Surrogate-model predictions

ML-predicted r2SCAN+rVV10 run on P213 RhSi(100) on P-31m CdAs2O6(10-10) (remark: this method failed a lab check: work of separation) finished: work of separation = 2.78 J/m²
ML-predicted r2SCAN+rVV10 run on Cmc21 Cs2S3(110) on R-3m NaTmS2(0001) finished: work of separation = 0.53 J/m²
ML-predicted r2SCAN+rVV10 run on F-43m GaP(110) on F-43m ZrCoBi(110) finished: work of separation = 1.62 J/m²
ML-predicted r2SCAN+rVV10 run on Ni(001)/LaOCl(001) (remark: this method failed a lab check: a work of adhesion's change between two substrates) finished: work of separation = 0.77 J/m²
ML-predicted r2SCAN+rVV10 run on Cmcm BaPdS₂(110) on a P4₂/mnm GeO₂(110) substrate finished: work of separation = 0.88 J/m²
ML-predicted r2SCAN+rVV10 run on Fd-3m NdPt₂(110) on a Pnma NdScO₃(100) substrate (remark: this method failed a lab check: work of separation) finished: work of separation = 1.82 J/m²
ML-predicted r2SCAN+rVV10 run on P6₃/mmc Co(0001) on a P6₄22 TaSi₂(0001) substrate finished: work of separation = 4.52 J/m²
ML-predicted r2SCAN+rVV10 run on Cmcm ScSi(001) on P63/mmc Mg(10-11) finished: work of separation = 1.43 J/m²
ML-predicted r2SCAN+rVV10 run on Pnma PtSi(100) on a P-3m1 Ti₂O(10-10) substrate finished: work of separation = 4.35 J/m²
ML-predicted r2SCAN+rVV10 run on Ibam Ba₂ZnSb₂(110) on a P6/mmm Li₃N(10-10) substrate finished: work of separation = 0.67 J/m²
ML-predicted r2SCAN+rVV10 run on Fm-3m YB₁₂(110) on a Pnma CoB(001) substrate finished: work of separation = 4.21 J/m²
ML-predicted r2SCAN+rVV10 run on P-3m1 Ag₂F(01-11) on an I-42d CdSnAs₂(100) substrate (remark: this method failed a lab check: work of separation) finished: work of separation = 0.91 J/m²